According to ML-r²SCAN+U, Sn3O5 (C2/c) has a modulus of rigidity (G) of 50 GPa. According to ML-r2SCAN, Zr5AsMn6 (Pmm2) has a plasma energy of 1.86 eV.